Neural-network predictions for possibly hypothetical materials (not simulated directly)

With ML-r²SCAN, we obtain for CsO$_{12}$Sb$_{3}$Zr$_{2}$ [No. 167] (remark: without LO-TO splitting) a highest phonon wavenumber at q = 0 (without LO–TO splitting) of 893 cm⁻¹. Calculations on Ca$_{2}$O$_{6}$SrTe [No. 123] with ML-r²SCAN (remark: without LO-TO splitting) yield a highest phonon wavenumber at q = 0 (without LO–TO splitting) of 774 cm⁻¹. With ML-r²SCAN, we obtain for La4Zr3O12 [P1] (remark: without LO-TO splitting) a highest phonon wavenumber at q = 0 (without LO–TO splitting) of 684 cm⁻¹. With ML-r²SCAN, we obtain for O$_{7}$Sc$_{2}$Si$_{2}$ [No. 12] (remark: without LO-TO splitting) a highest phonon wavenumber at q = 0 (without LO–TO splitting) of 1132 cm⁻¹.